Estimates for ideal, clean interfaces

Within surrogate r²SCAN+rVV10, La4Ti3O12(10-14) covered by B13C2(01-12) (remark: this method failed a lab check: work of separation) is found to have a work of separation (WoS) of 1.75 J/m2.

P63/mmc CuScO2(11-20) on Ibam SiS2(110) was studied in surrogate r²SCAN+rVV10, where its work of separation (WoS) equals 0.46 J/m2.

Ge2ON2(100) covered by Ca2SiO4(010) was studied in surrogate r²SCAN+rVV10, where its work of separation (WoS) equals 2.76 J/m2.

Within surrogate r²SCAN+rVV10, Li2O(111) covered by SnWO4(010) is found to have a work of separation (WoS) of 0.25 J/m2.

Within surrogate r²SCAN+rVV10, Fd-3m PrMg2(111) on Pm-3m SrHg(110) is found to have a work of separation (WoS) of 1.39 J/m2.

YMg(110) covered by cubic La(111) was studied in surrogate r²SCAN+rVV10, where its work of separation (WoS) equals 1.72 J/m2.

Within surrogate r²SCAN+rVV10, β-MoTe2(001) covered by Mo(100) is found to have a work of separation (WoS) of 2.13 J/m2.

Within surrogate r²SCAN+rVV10, Cu15Si4(100) covered by Pd2B(010) is found to have a work of separation (WoS) of 2.91 J/m2.

SrSiO3(10-1) covered by BiF3(100) was studied in surrogate r²SCAN+rVV10, where its work of separation (WoS) equals 1.01 J/m2.

Within surrogate r²SCAN+rVV10, RbI(110) covered by TiIr3(110) (remark: this method failed a lab check: work of separation) is found to have a work of separation (WoS) of 0.65 J/m2.

Within surrogate r²SCAN+rVV10, ZrRu(110) covered by NbIr(100) is found to have a work of separation (WoS) of 4.77 J/m2.

Ru2B3(10-10) covered by Nb3Sn(110) was studied in surrogate r²SCAN+rVV10, where its work of separation (WoS) equals 5.35 J/m2.

CuInTe2(110) covered by Nb5Ge3(110) was studied in surrogate r²SCAN+rVV10 (remark: this method failed a lab check: work of separation), where its work of separation (WoS) equals 2.26 J/m2.

the Y(0001)/Ni2Si(100) interface was studied in surrogate r²SCAN+rVV10 (remark: this method has passed no lab check, and failed one on pairs that react), where its interfacial cleavage energy equals 3.62 J/m2.

CaHI(001) covered by SrAs(10-10) was studied in surrogate r²SCAN+rVV10, where its work of separation (WoS) equals 0.33 J/m2.

Within surrogate r²SCAN+rVV10, Al(001) on YVO4(100) (zircon structure) (remark: this method failed a lab check: a work of adhesion's change between two substrates) is found to have an interfacial cleavage energy of 0.78 J/m2.

P63/mmc Sc2O2S(0001) on R-3 SbI3(0001) was studied in surrogate r²SCAN+rVV10, where its work of separation (WoS) equals 0.25 J/m2.

Within surrogate r²SCAN+rVV10, ZnF2(100) covered by BP(100) is found to have a work of separation (WoS) of 1.02 J/m2.

BaCu2Se2(001) covered by SrCl2(111) was studied in surrogate r²SCAN+rVV10, where its work of separation (WoS) equals 0.47 J/m2.

Fd-3m ScNi2(100) on Pbcn W2C(111) was studied in surrogate r²SCAN+rVV10, where its work of separation (WoS) equals 4.51 J/m2.

Within surrogate r²SCAN+rVV10, Cu3Au(100) covered by RuO2(100) is found to have a work of separation (WoS) of 2.16 J/m2.

BAs(111)B covered by Ti2N(110) was studied in surrogate r²SCAN+rVV10 (remark: this method failed a lab check: work of separation), where its work of separation (WoS) equals 3.85 J/m2.

Within surrogate r²SCAN+rVV10, Fm-3m DyH2(111) on Fm-3m HfN(100) is found to have a work of separation (WoS) of 1.79 J/m2.

Within surrogate r²SCAN+rVV10, the Al3Sc(111)/TaB(101) interface (remark: this method has passed no lab check, and failed one on pairs that react) is found to have an interfacial cleavage energy of 3.4 J/m2.